Surrogate-model predictions

ML-predicted HSE06 gives the Ga_i-Ga_i complex in wurtzite GaN a fixed-charge binding energy (q = +4) of -1.01 eV.

ML-predicted HSE06 gives a nearest-neighbor pair of a Se_C substitution and As in place of one C atom in diamond a binding energy (positive if they attract) (Fermi level at the valence band's top) of -3.57 eV.

ML-estimated HSE06 predicts that a complex of carbon in place of one oxygen atom and niobium replacing a hafnium atom in ferroelectric orthorhombic HfO2 has a binding energy of the complex formed via C_O(-2) + Nb_Hf(-1) → C_O–Nb_Hf(-3) of 0.06 eV.

ML-predicted HSE06 predicts that the nearest-neighbour pair of an extra K atom between lattice sites and the Cd_Ga substitutional defect in zinc-blende GaAs has a binding energy (positive if they attract) (Fermi level at the conduction band's bottom) of 0.44 eV.

surrogate HSE06 predicts that a nearest-neighbor pair of zirconium in place of one carbon atom and palladium on the silicon site in 4H-SiC (P63mc) has a complex binding energy with E_F at the conduction band's bottom of 0.82 eV.

ML-estimated HSE06 predicts that a nearest-neighbor pair of a Li interstitial and a Cd atom occupying a Si site in α-quartz SiO2 has a complex binding energy with E_F at mid-gap of 2.74 eV.